Q: What does ML-DFT (r2SCAN) give for the (001) face of monoclinic LaCuZrN$_2$ (P2$_1$/m)?
A: The surface energy is 1.1 J/m².

Task: estimate the ML-r2SCAN+rVV10 result for the (103) face of tetragonal La$_3$CSe$_2$ (I4/mmm).
Answer: surface energy 0.7 J/m²

Q: What does ML-DFT (r2SCAN) give for the (104) face of tetragonal Ti$_2$IrHg$_2$ (I4/mmm)?
A: The surface energy is 1.2 J/m².

Task: estimate the ML-DFT (r2SCAN) result for the (011) face of orthorhombic Zr$_{15}$VO$_{32}$ (I222).
Answer: surface energy 1.3 J/m²